{"formula": "F6 Ge1 Li1 Rb1", "sg": "P312", "xc": "ML-r2SCAN", "distance to the next valence band [eV]": 0.005}